Every entry in this file is a machine-learned estimate of what the listed functional would return, not a calculated or measured result. Some random noise has been added.

Our estimated HSE06 estimate of the total binding energy (neutral cluster relative to all its separate neutral parts, positive if bound) for a vacancy with one Mg and two Te on neighbouring lattice sites in Si (Fd-3m) is 8.13 eV.
For SiGe (F-43m) containing Be substituting for Si and Ni at a site normally held by Ge as nearest neighbours, estimated HSE06 gives the neutral complex binding energy as 0.3 eV.
For a substitutional Au atom next to C on the Ge sublattice in Ge, estimated HSE06 gives the neutral-state binding energy as -0.02 eV.
The defect-defect binding energy obtained with estimated HSE06 for an extra Cu atom between lattice sites and the N interstitial side by side in silicon (remark: all defects neutral) is 1.64 eV.
The estimated HSE06 value of the sequential binding energy (energy with which the preformed neutral cluster holds one further neutral interstitial) for the dopant-decorated vacancy P4V in Si (Fd-3m) after capturing interstitial C is about 0.7 eV.
In this work, the binding energy (energy released when two neutral defects form a neutral pair) for the nearest-neighbour configuration of Cr on the Si sublattice and the Be-on-Si substitution in SiGe (F-43m) at the estimated HSE06 level is 0.7 eV.
The estimated HSE06 functional places the total vacancy-dopant binding energy for a vacancy whose nearest neighbours include one Te and three Se in silicon (remark: all defects neutral) at 11.1 eV.
Estimated HSE06 predicts the pair stabilization energy (energy saved by combining two neutral defects into a neutral complex) for a single Na interstitial paired with Ga occupying one Si site at nearest-neighbour distance in SiGe, ordered as zinc blende (the real alloy is random) to be 1.6 eV.
Based on estimated HSE06, the neutral-pair binding energy for the Al_i defect and Ti on the Si sublattice in adjacent positions in the Si (Fd-3m) lattice is estimated at about 2.0 eV.
The estimated HSE06 functional places the binding energy (separated minus paired, all defects neutral) for a pair of adjacent defects in SiGe (F-43m) comprising a single P atom replacing Ge and the N-on-Ge substitution at about 1.21 eV.
We consider SiGe (F-43m) with one Ba atom in place of a host Si atom sitting right next to an interstitial O atom (remark: all defects neutral), for which the estimated HSE06 defect-defect binding energy is 1.71 eV.
The table lists the estimated HSE06 binding energy (neutral pair relative to its separate neutral parts, positive if bound) for the 1NN complex of Mn substituting for Si with one Fe atom in place of a host Si atom in SiGe as about 0.6 eV.
With exchange and correlation described by estimated HSE06, the pair binding energy (neutral charge states, negative if unbound) for SiGe, ordered as zinc blende (the real alloy is random) containing a single Nb atom replacing Si and the La-on-Ge substitution as nearest neighbours is about 3.6 eV.
The estimated HSE06 functional places the pairing energy (isolated neutral defects minus neutral pair, positive if bound) for the nearest-neighbour configuration of the Sc-on-Ge substitution and the H_i defect in SiGe, ordered as zinc blende (the real alloy is random) at 2.1 eV.
What does estimated HSE06 give for the pair dissociation energy (energy needed to split the neutral pair into isolated neutral defects) of the first-neighbour pair formed by Cl at a site normally held by Si and one Al atom in an interstitial position in Si? about 3.4 eV.
